Machine-learning estimates, not calculations

Crystal, System, Functional, Result
"Hf0.5Zr0.5O2 in hafnia's polar orthorhombic form, with Hf and Zr in alternate (001) planes", beryllium replacing a zirconium atom next to nitrogen at an oxygen site, estimated HSE06, binding energy (positive if they attract) (Fermi level at the conduction band's bottom) -0.44 eV
α-Al2O3, Ag atom occupying an Al site paired with Cu substituting for Al, surrogate HSE06, pair binding energy for a Fermi level at the valence band's top -0.23 eV
4H-SiC, nearest-neighbor pair of Ge replacing a Si atom and substitutional Ag on the C sublattice, surrogate HSE06, binding energy (positive if they attract) (Ag_C(-3) + Ge_Si(0) → Ag_C–Ge_Si(-3)) -0.06 eV
polar orthorhombic HfO2, F on O's site next to Na on Hf's site, ML-HSE06, energy gain upon F_O(+1) + Na_Hf(0) → F_O–Na_Hf(+1) 0.73 eV